Estimated by a model fitted to DFT

alpha-quartz SiO2 (P3221), interstitial Na next to interstitial O by ML-HSE06 hybrid DFT → binding energy (positive if they attract) (between neutral defects) 4.86 eV
rutile tin(IV) oxide (P42/mnm, No. 136), Mg(Sn)-F(O) complex by ML-HSE06 hybrid DFT → binding energy (positive if they attract) (F_O(+1) + Mg_Sn(-1) → F_O–Mg_Sn(0)) 1.17 eV